| Crystal | Method | Remark | Energy of formation ΔE$_f$ [eV atom⁻¹] |
|---|---|---|---|
| titanium silicon strontium oxide glass (Si/(Ti+Si+Sr) = 0.25, Sr/(Ti+Si+Sr) = 0.22) | ML-r2SCAN+rVV10 | a learned potential made the glass | -3.27 |
| lanthanum hafnium aluminum oxide glass (Hf/(La+Hf+Al) = 0.35, Al/(La+Hf+Al) = 0.23) | ML-r2SCAN+rVV10 | a learned potential made the glass | -3.65 |
| zirconium tin oxide glass (Zr$_{0.64}$Sn$_{0.36}$O$_2$) | ML-r2SCAN+rVV10 | a learned potential made the glass | -2.97 |
| amorphous Hf57K23Ti20 oxide | ML-r2SCAN+rVV10 | a learned potential made the glass | -3.47 |
| hafnium boron oxide glass (B/(Hf+B) = 0.34) | ML-r2SCAN+rVV10 | a learned potential made the glass | -3.38 |
| aluminum germanium hafnium boron oxide glass (Ge/(Al+Ge+Hf+B) = 0.16, Hf/(Al+Ge+Hf+B) = 0.08, B/(Al+Ge+Hf+B) = 0.04) | ML-r2SCAN+rVV10 | a learned potential made the glass | -2.96 |
| amorphous Al68Zr17Y15 oxide | ML-r2SCAN+rVV10 | a learned potential made the glass | -3.41 |
| gallium zinc indium boron oxide glass (Zn/(Ga+Zn+In+B) = 0.32, In/(Ga+Zn+In+B) = 0.21, B/(Ga+Zn+In+B) = 0.06) | ML-r2SCAN+rVV10 | a learned potential made the glass | -1.87 |
| amorphous Ge77Hf13B10 oxynitride with 41% N | ML-r2SCAN+rVV10 | a learned potential made the glass | -1.39 |
| amorphous In40Ge36Zn24 oxide | ML-r2SCAN+rVV10 | a learned potential made the glass | -1.73 |
| zirconium silicon tellurium oxide glass (Zr$_{0.55}$Si$_{0.33}$Te$_{0.12}$O$_2$) | ML-r2SCAN+rVV10 | a learned potential made the glass | -3.10 |
| zirconium gallium oxide glass (Ga/(Zr+Ga) = 0.48) | ML-r2SCAN+rVV10 | a learned potential made the glass | -2.93 |
| Nb–Zn–N glass (74 at.% Nb, 5 at.% Zn and 21 at.% N) | ML-r2SCAN | a learned potential made the glass | -0.38 |
| SiBON glass (27.7 at.% Si, 8.8 at.% B, 53.4 at.% O and 10.2 at.% N) | ML-r2SCAN+rVV10 | a learned potential made the glass | -2.51 |
| amorphous Ta69B20W11 | ML-r2SCAN | a learned potential made the glass | -0.04 |
| magnesium aluminum silicon oxide glass (Al/(Mg+Al+Si) = 0.31, Si/(Mg+Al+Si) = 0.1) | ML-r2SCAN+rVV10 | a learned potential made the glass | -3.03 |
| SiC glass (atomic ratio Si:C = 27:73, 2.011 g/cc) | ML-r2SCAN+rVV10 | a learned potential made the glass | 0.57 |
| amorphous S60In20W20 oxide | ML-r2SCAN+rVV10 | a learned potential made the glass | -1.95 |
| indium niobium magnesium zinc oxide glass (Nb/(In+Nb+Mg+Zn) = 0.23, Mg/(In+Nb+Mg+Zn) = 0.1, Zn/(In+Nb+Mg+Zn) = 0.08) | ML-r2SCAN+rVV10 | a learned potential made the glass | -2.20 |
| germanium hafnium aluminum gallium oxide glass (Hf/(Ge+Hf+Al+Ga) = 0.32, Al/(Ge+Hf+Al+Ga) = 0.3, Ga/(Ge+Hf+Al+Ga) = 0.05) | ML-r2SCAN+rVV10 | a learned potential made the glass | -2.79 |
| glassy Ta–Mo (81 at.% Ta and 19 at.% Mo) | ML-r2SCAN | a learned potential made the glass | 0.18 |
| amorphous Si66Sr34 oxide | ML-r2SCAN+rVV10 | a learned potential made the glass | -3.13 |
| amorphous Zr27Lu26Y26Al21 oxide | ML-r2SCAN+rVV10 | a learned potential made the glass | -3.67 |
| glassy W–B (71 at.% W and 29 at.% B) | ML-r2SCAN | a learned potential made the glass | 0.11 |